All results below come from a machine-learned surrogate that estimates what the named method would give; none is a calculation or measurement. Some random noise has been added.

Going by ML-r2SCAN, the interface segregation energy (referenced to the dopant inside the semiconductor, negative if the best interface site attracts it) for a single P atom replacing Si at the VH2/Si(001) interface (remark: an idealized interface) should be about -1.3 eV.
Note that the ML-r2SCAN relaxed adhesion energy (work per area to split the interface, minimized over which surface keeps the impurity) for the Rh(111)/tetragonal zirconia-type HfO2(001) boundary decorated with 6.5e14 F atoms per square centimetre (remark: not checked against measurements) is 1.53 J/m².
Density functional theory with ML-HSE06 puts the defect-defect binding energy for a defect pair in GaSb (F-43m) with Ca occupying one Ga site next to a single Li interstitial (remark: all defects neutral) at 1.41 eV.
The predicted defect-pair binding energy for a complex of a single C atom replacing Ca and the Pd_Ca substitutional defect at nearest-neighbour separation in fluorite CaF2 (remark: all defects neutral), using ML-HSE06, is 1.64 eV.
The attachment energy (one extra neutral interstitial joining a neutral cluster, positive if bound) that ML-HSE06 assigns to one Nb atom in an interstitial position bound to a monovacancy with three Se substituted in its first shell in Si (Fd-3m) is 1.7 eV.
Applied to substitutional Sb in the first coordination shell of the S_i defect in germanium (remark: all defects neutral), ML-HSE06 gives the defect-defect binding energy as 0.8 eV.
If ML-r2SCAN is used for a single Li interstitial at the VN (rock salt)/Si(111) interface (remark: an idealized interface), the resulting segregation energy (dopant energy at the best interface site minus that inside the semiconductor) is -1.3 eV.
ML-r2SCAN puts the segregation energy (negative when the best interface site is more stable than a site inside the semiconductor) for interstitial Sc at the interface of SiGe(001) with an overlayer of NbSi2 (remark: an idealized interface) at -2.2 eV.
